Values estimated by a neural network (not first-principles results)

crystal; symmetry; theory; electronic permittivity
LiZn₄P₃; No. 113; ML-HSE06; 9.9
CsAuF₆; No. 148; ML-r2SCAN; 2.46